Estimated by a model fitted to DFT

| Crystal | Theory | Remark | Ideal work of separation (W<sub>sep</sub>) [J/m2] |
|---|---|---|---|
| Fd-3m TiW(111) [bcc (111)] on Fm-3m Co2FeAl(111) | ML-predicted r²SCAN+rVV10 | - | 4.96 |
| tetragonal MoO<sub>2</sub> (101)/MnAl (201) | ML-predicted r²SCAN+rVV10 | - | 2.43 |
| CoSn (10-10)/GaSb (111)B | ML-predicted r²SCAN+rVV10 | this method failed a lab check: work of separation | 1.66 |
| Ru (10-11)/Sn (110) | ML-predicted r²SCAN+rVV10 | - | 3.22 |
| InGa<sub>3</sub>N<sub>4</sub> (010) [wurtzite (11-20)]/Mg<sub>2</sub>SiO<sub>4</sub> (101) | ML-predicted r²SCAN+rVV10 | - | 1.78 |
| Fm-3m ScSb(100) on Fm-3m PbS(100) | ML-predicted r²SCAN+rVV10 | this method failed a lab check: work of separation | 1.25 |
| GeSe (001)/BiAlO<sub>3</sub> (11-20) | ML-predicted r²SCAN+rVV10 | - | 0.73 |
| I-42m V3S(110) on R-3m KPrO2(0001) | ML-predicted r²SCAN+rVV10 | this method failed a lab check: work of separation | 0.54 |